ML estimates for possibly hypothetical materials (not first-principles results)

[ML-PBEsol with spin–orbit coupling] tetragonal O4Ra2Ta (I4/mmm): resistivity ρ at 300 K = 37 μΩ-cm
[ML-r2SCAN meta-GGA] hexagonal AgNi4Pd (P-6m2): ωp = 5.6 eV
[ML-HSE06 hybrid DFT] trigonal AcGe2RbSnTe5 (P312): estimated bandgap = 1.5 eV
[ML-r²SCAN with HSE06 band edges] CaCu2S2 (P-3m1), Li on Ca's site (remark: further charges may be stable): (0/1-) level relative to the valence band maximum = 0.0 eV
[ML-r²SCAN with HSE06's shift] glassy 23.9Al2O3–43.7ZrO2–16.9La2O3–15.5TiO2 (mol%) (remark: a learned potential made the glass; this method failed a lab check): estimated optical band gap (Tauc) = 4.7 eV
[ML-r²SCAN with HSE06's shift] amorphous Sn60Ge26Te9Al5 oxide (remark: a learned potential made the glass; this method failed a lab check): estimated optical band gap (Tauc) = 2.8 eV
[ML-r²SCAN+rVV10] trigonal FeInSe2 (P3m1): static dielectric constant ε0 = 16
[ML-r²SCAN+rVV10] R-3c Cr2O3 (0001)/Cmcm AgCuS (010) (remark: this method failed a lab check): interface separation energy = 0.7 J/m²